Task: estimate the ML-r²SCAN+rVV10 result for a-B30.1Ta7.1O62.8 (remark: a learned potential made the glass).
Answer: Young's modulus E 45.0 GPa

Task: estimate the ML-r²SCAN+rVV10 result for a-Al20.2Hf9.2Si8.8O53.2N8.7 (remark: a learned potential made the glass).
Answer: Young's modulus E 143 GPa

Task: estimate the ML-r²SCAN+rVV10 result for amorphous Si64B31Al5 oxynitride with 28% N (remark: a learned potential made the glass).
Answer: Young's modulus E 89 GPa

Task: estimate the ML-r²SCAN+rVV10 result for amorphous Ge52As14Te26Sb8 (remark: a learned potential made the glass).
Answer: Young's modulus E 40.2 GPa

Q: What does ML-r²SCAN+rVV10 give for a-SiTeSe (atomic ratio Si:Te:Se = 63:15:22) (remark: a learned potential made the glass)?
A: The Young's modulus E is 45.3 GPa.

Q: What does ML-r²SCAN+rVV10 give for amorphous (ZrO₂)₀.₆₂(TeO₂)₀.₃₈ (remark: a learned potential made the glass)?
A: The Young's modulus E is 82 GPa.

Task: estimate the ML-r²SCAN+rVV10 result for amorphous Hf54Fe46 oxide (remark: a learned potential made the glass).
Answer: Young's modulus E 126 GPa

Task: estimate the ML-r²SCAN+rVV10 result for amorphous Zr60Mg24Te16 oxide (remark: a learned potential made the glass).
Answer: Young's modulus E 112 GPa

Q: What does ML-r²SCAN+rVV10 give for a-Si14.5In14.2Ga4Sn3.6O63.6 (remark: a learned potential made the glass)?
A: The Young's modulus E is 89 GPa.

Task: estimate the ML-r2SCAN result for amorphous Co53B36Si11 (remark: a learned potential made the glass; the modulus is about 15% above a fully relaxed glass's).
Answer: Young's modulus E 218 GPa

Q: What does ML-r²SCAN+rVV10 give for a-GeSiSe (atomic ratio Ge:Si:Se = 56:10:34) (remark: a learned potential made the glass)?
A: The Young's modulus E is 50.3 GPa.

Q: What does ML-r²SCAN+rVV10 give for amorphous C62H38 at 2.518 g/cm³ (remark: a learned potential made the glass)?
A: The Young's modulus E is 412 GPa.